{"formula": "SrSnO3/Na0.5Ag0.5Nb0.25Sb0.75O3 heterojunction on KTaO3(001)", "xc": "an ML model of a dielectric-dependent hybrid + SOC", "remark": "this method failed a lab check", "CBO (second layer relative to the first layer) [eV]": -0.99}
{"formula": "β-Al0.75In0.25GaO3/β-Al0.75In0.5Ga0.75O3 heterojunction on β-Al0.75Ga1.25O3(001)", "xc": "an ML model of a dielectric-dependent hybrid + SOC", "remark": "this method failed a lab check", "CBO (second layer relative to the first layer) [eV]": -0.44}
{"formula": "Sr0.5Pb0.5TiO3/Ba0.5Sr0.5TiO3 on SrTiO3(001)", "xc": "an ML model of a dielectric-dependent hybrid + SOC", "remark": "this method failed a lab check", "CBO (second layer relative to the first layer) [eV]": -0.09}
{"formula": "Ba0.5Sr0.5Hf0.75Ti0.25O3/Ba0.5Sr0.5Zr0.75Sn0.25O3 heterojunction on Sr0.5Pb0.5SnO3(001)", "xc": "an ML model of a dielectric-dependent hybrid + SOC", "remark": "this method failed a lab check", "CBO (second layer relative to the first layer) [eV]": 1.19}
{"formula": "β-In0.5Ga1.5O3/β-Al0.5In0.25Ga1.25O3 heterojunction on β-Al0.75In0.5Ga0.75O3(001)", "xc": "an ML model of a dielectric-dependent hybrid + SOC", "remark": "this method failed a lab check", "CBO (second layer relative to the first layer) [eV]": 0.46}
{"formula": "LaAl0.75Sc0.25O3/SrHfO3 heterojunction on La0.5Y0.5ScO3(001)", "xc": "an ML model of a dielectric-dependent hybrid + SOC", "remark": "this method failed a lab check", "CBO (second layer relative to the first layer) [eV]": -0.05}
{"formula": "KNbO3/Ba0.5Sr0.5ZrO3 heterojunction on Ca0.5Pb0.5SnO3(001)", "xc": "an ML model of a dielectric-dependent hybrid + SOC", "remark": "this method failed a lab check", "CBO (second layer relative to the first layer) [eV]": 2.22}
{"formula": "SrHfO3/LaLu0.75Y0.25O3 heterojunction on KNbO3(001)", "xc": "an ML model of a dielectric-dependent hybrid + SOC", "remark": "this method failed a lab check", "CBO (second layer relative to the first layer) [eV]": 1.13}
{"formula": "Sr0.5Pb0.5Hf0.25Ti0.75O3/SrSnO3 heterojunction on CaHfO3(001)", "xc": "an ML model of a dielectric-dependent hybrid + SOC", "remark": "this method failed a lab check", "CBO (second layer relative to the first layer) [eV]": 0.12}
{"formula": "CaSnO3/LaAlO3 heterojunction on CaTiO3(001)", "xc": "an ML model of a dielectric-dependent hybrid + SOC", "remark": "this method failed a lab check", "CBO (second layer relative to the first layer) [eV]": 0.97}
{"formula": "β-Al0.75In0.5Ga0.75O3/β-Ga2O3 heterojunction on β-Al0.75In0.25GaO3(010)", "xc": "an ML model of a dielectric-dependent hybrid + SOC", "remark": "this method failed a lab check", "CBO (second layer relative to the first layer) [eV]": 0.04}
{"formula": "SrHfO3/BiInO3 on PbZr0.75Sn0.25O3(001)", "xc": "an ML model of a dielectric-dependent hybrid + SOC", "remark": "this method failed a lab check", "CBO (second layer relative to the first layer) [eV]": -1.78}
{"formula": "KNbO3/K0.5Ag0.5NbO3 on SrZr0.75Ti0.25O3(001)", "xc": "an ML model of a dielectric-dependent hybrid + SOC", "remark": "this method failed a lab check", "CBO (second layer relative to the first layer) [eV]": 0.04}
{"formula": "β-Sc0.75In0.25GaO3/β-Al1.25In0.5Ga0.25O3 heterojunction on β-Al0.75Ga1.25O3(−201)", "xc": "an ML model of a dielectric-dependent hybrid + SOC", "remark": "this method failed a lab check", "CBO (second layer relative to the first layer) [eV]": -0.03}
{"formula": "β-Al0.5In0.5GaO3/β-In0.25Ga1.75O3 heterojunction on β-Al0.25Ga1.75O3(−201)", "xc": "an ML model of a dielectric-dependent hybrid + SOC", "remark": "this method failed a lab check", "CBO (second layer relative to the first layer) [eV]": -0.12}
{"formula": "NaNbO3/NaTa0.25Nb0.75O3 heterojunction on YLuO3(001)", "xc": "an ML model of a dielectric-dependent hybrid + SOC", "remark": "this method failed a lab check", "CBO (second layer relative to the first layer) [eV]": 0.06}
{"formula": "K0.5Ag0.5TaO3/LaAl0.75Lu0.25O3 heterojunction on KTaO3(001)", "xc": "an ML model of a dielectric-dependent hybrid + SOC", "remark": "this method failed a lab check", "CBO (second layer relative to the first layer) [eV]": 2.49}
{"formula": "PbHfO3/PbSn0.75Ti0.25O3 heterojunction on KNbO3(001)", "xc": "an ML model of a dielectric-dependent hybrid + SOC", "remark": "this method failed a lab check", "CBO (second layer relative to the first layer) [eV]": 0.21}
{"formula": "CaSnO3/LaAlO3 heterojunction on KTaO3(001)", "xc": "an ML model of a dielectric-dependent hybrid + SOC", "remark": "this method failed a lab check", "CBO (second layer relative to the first layer) [eV]": 1.18}
{"formula": "LaAl0.25In0.75O3/KNbO3 heterojunction on SrZrO3(001)", "xc": "an ML model of a dielectric-dependent hybrid + SOC", "remark": "this method failed a lab check", "CBO (second layer relative to the first layer) [eV]": -2.34}
{"formula": "β-AlGaO3/β-Al1.5In0.5O3 heterojunction on β-Al0.75In0.5Sc0.75O3(001)", "xc": "an ML model of a dielectric-dependent hybrid + SOC", "remark": "this method failed a lab check", "CBO (second layer relative to the first layer) [eV]": -0.06}
{"formula": "Sr0.5Pb0.5Hf0.25Sn0.75O3/K0.5Ag0.5Ta0.5Nb0.5O3 on Ba0.5Pb0.5Zr0.5Sn0.5O3(001)", "xc": "an ML model of a dielectric-dependent hybrid + SOC", "remark": "this method failed a lab check", "CBO (second layer relative to the first layer) [eV]": -1.46}
{"formula": "KNbO3/KTa0.75Nb0.25O3 on CaHfO3(001)", "xc": "an ML model of a dielectric-dependent hybrid + SOC", "remark": "this method failed a lab check", "CBO (second layer relative to the first layer) [eV]": 0.40}
{"formula": "AgTaO3/AgNbO3 heterojunction on KTaO3(001)", "xc": "an ML model of a dielectric-dependent hybrid + SOC", "remark": "this method failed a lab check", "CBO (second layer relative to the first layer) [eV]": -0.76}
{"formula": "β-Al1.5In0.25Ga0.25O3/β-Al0.25In0.25Ga1.5O3 on β-In0.25Ga1.75O3(010)", "xc": "an ML model of a dielectric-dependent hybrid + SOC", "remark": "this method failed a lab check", "CBO (second layer relative to the first layer) [eV]": -0.93}
{"formula": "β-Al0.25In0.5Ga1.25O3/β-Al2O3 heterojunction on β-Al0.5Ga1.5O3(010)", "xc": "an ML model of a dielectric-dependent hybrid + SOC", "remark": "this method failed a lab check", "CBO (second layer relative to the first layer) [eV]": 2.45}
{"formula": "PbSnO3/SrTiO3 heterojunction on La0.5Bi0.5ScO3(001)", "xc": "an ML model of a dielectric-dependent hybrid + SOC", "remark": "this method failed a lab check", "CBO (second layer relative to the first layer) [eV]": -0.01}
{"formula": "β-Al0.5In0.5GaO3/β-Ga2O3 heterojunction on β-Ga2O3(−201)", "xc": "an ML model of a dielectric-dependent hybrid + SOC", "remark": "this method failed a lab check", "CBO (second layer relative to the first layer) [eV]": -0.10}
{"formula": "LaYO3/LaScO3 heterojunction on LaScO3(001)", "xc": "an ML model of a dielectric-dependent hybrid + SOC", "remark": "this method failed a lab check", "CBO (second layer relative to the first layer) [eV]": -0.70}
{"formula": "β-Al0.5Ga1.5O3/β-Al1.25In0.5Ga0.25O3 heterojunction on β-Al0.5Ga1.5O3(−201)", "xc": "an ML model of a dielectric-dependent hybrid + SOC", "remark": "this method failed a lab check", "CBO (second layer relative to the first layer) [eV]": 0.21}
{"formula": "LaAl0.75Sc0.25O3/K0.5Na0.5SbO3 heterojunction on KTaO3(001)", "xc": "an ML model of a dielectric-dependent hybrid + SOC", "remark": "this method failed a lab check", "CBO (second layer relative to the first layer) [eV]": -4.04}
{"formula": "PbSn0.5Ti0.5O3/K0.5Ag0.5SbO3 heterojunction on KTaO3(001)", "xc": "an ML model of a dielectric-dependent hybrid + SOC", "remark": "this method failed a lab check", "CBO (second layer relative to the first layer) [eV]": -2.48}